Estimates for ideal, clean interfaces

{"compound": "NbAs(103) on top of Pd₂B(110)", "method": "estimated r²SCAN+rVV10", "work of separation [J/m²]": 1.88}
{"compound": "Os(101̄0) on top of Nb₂Se(001)", "method": "estimated r²SCAN+rVV10", "work of separation [J/m²]": 2.72}
{"compound": "I-4 ZnAl2Te4(100) on P4/nmm BaZrN2(001)", "method": "estimated r²SCAN+rVV10", "work of separation [J/m²]": 0.46}
{"compound": "Cd(0001) on LaInO3(010) (orthorhombic perovskite structure)", "method": "estimated r²SCAN+rVV10", "remark": "this method failed a lab check: a work of adhesion's change between two substrates", "work of separation [J/m²]": 1.8}
{"compound": "Pm-3m TiRu(110) on Pa-3 PtAs2(110)", "method": "estimated r²SCAN+rVV10", "remark": "this method failed a lab check: work of separation", "work of separation [J/m²]": 3.52}
{"compound": "SrHg(111) on top of V₃Ge(100)", "method": "estimated r²SCAN+rVV10", "work of separation [J/m²]": 2.04}
{"compound": "NaH(100) on top of ZnSb₂O₆(100)", "method": "estimated r²SCAN+rVV10", "work of separation [J/m²]": 0.67}
{"compound": "Ru(0001) on top of TiH₂(101)", "method": "estimated r²SCAN+rVV10", "work of separation [J/m²]": 3.8}
{"compound": "I4/mcm Ir3Si(101) on P63/mmc Ta2GaC(0001)", "method": "estimated r²SCAN+rVV10", "work of separation [J/m²]": 6.49}
{"compound": "Pm-3m TmTl(100) on I41/amd Mg2NF(001)", "method": "estimated r²SCAN+rVV10", "remark": "this method failed a lab check: work of separation", "work of separation [J/m²]": 1.45}
{"compound": "Fd-3m YNi2(111) on Fm-3m MgS(100)", "method": "estimated r²SCAN+rVV10", "remark": "this method failed a lab check: work of separation", "work of separation [J/m²]": 1.45}
{"compound": "Pd(111)/MoB(110) interface", "method": "estimated r²SCAN+rVV10", "remark": "this method has passed no lab check, and failed one on pairs that react", "work of separation [J/m²]": 4}
{"compound": "W(110)/PtSi(011) interface", "method": "estimated r²SCAN+rVV10", "remark": "this method has passed no lab check, and failed one on pairs that react", "work of separation [J/m²]": 3.83}
{"compound": "Fm-3m ScB12(111) on Im-3m Cs(100)", "method": "estimated r²SCAN+rVV10", "work of separation [J/m²]": 1.18}
{"compound": "Co₂AlSi₂(011̄1) on top of AgCuS(010)", "method": "estimated r²SCAN+rVV10", "remark": "this method failed a lab check: work of separation", "work of separation [J/m²]": 1.79}
{"compound": "BaNbO₃(100) on top of NbAs(001)", "method": "estimated r²SCAN+rVV10", "work of separation [J/m²]": 3.1}
{"compound": "Nb₂C(201) on top of 6H SiC(101̄0)", "method": "estimated r²SCAN+rVV10", "remark": "this method failed a lab check: work of separation", "work of separation [J/m²]": 4.46}
{"compound": "ZrSi₂(010) on top of NbSe₃(001)", "method": "estimated r²SCAN+rVV10", "work of separation [J/m²]": 2.05}
{"compound": "Cu(100) on top of LaBr₃(101̄0)", "method": "estimated r²SCAN+rVV10", "remark": "this method failed a lab check: work of separation", "work of separation [J/m²]": 0.45}
{"compound": "Al(111)/LaInO₃(100) interface", "method": "estimated r²SCAN+rVV10", "remark": "this method failed a lab check: a work of adhesion's change between two substrates", "work of separation [J/m²]": 1.62}
{"compound": "CaTe(100) on top of Ca₃BiN(100)", "method": "estimated r²SCAN+rVV10", "work of separation [J/m²]": 0.74}
{"compound": "Yb(111) on top of Ru(0001)", "method": "estimated r²SCAN+rVV10", "work of separation [J/m²]": 3.27}
{"compound": "Bi₂Te₃(0001) on top of ZrMo₂O₈(201̄)", "method": "estimated r²SCAN+rVV10", "work of separation [J/m²]": 0.33}
{"compound": "ZnSe(110) on top of RbTmS₂(0001)", "method": "estimated r²SCAN+rVV10", "work of separation [J/m²]": 0.18}
{"compound": "Pcca BiGaO3(100) on Pbca HfO2(010)", "method": "estimated r²SCAN+rVV10", "work of separation [J/m²]": 2.15}
{"compound": "Al(111) on Ta3N5(110) (pseudobrookite structure)", "method": "estimated r²SCAN+rVV10", "remark": "this method failed its lab check", "work of separation [J/m²]": 1.3}
{"compound": "Pt(100) on top of BeTe(111)B", "method": "estimated r²SCAN+rVV10", "remark": "this method failed a lab check: work of separation", "work of separation [J/m²]": 2.4}
{"compound": "Na₂O(110) on top of La₂Si₂O₇(011)", "method": "estimated r²SCAN+rVV10", "work of separation [J/m²]": 1.45}
{"compound": "NbRh₃(100) on top of TaIr₃(111)", "method": "estimated r²SCAN+rVV10", "work of separation [J/m²]": 5.44}
{"compound": "I4/mmm WSi2(110) on P-3m1 Pd3P2S8(0001)", "method": "estimated r²SCAN+rVV10", "remark": "this method failed a lab check: work of separation", "work of separation [J/m²]": 0.63}
{"compound": "Pt(100) on top of Pd₃Te₂(010)", "method": "estimated r²SCAN+rVV10", "work of separation [J/m²]": 3.1}
{"compound": "VIr₃(100) on top of Ta₃N₅(110)", "method": "estimated r²SCAN+rVV10", "remark": "this method failed a lab check: work of separation", "work of separation [J/m²]": 3.35}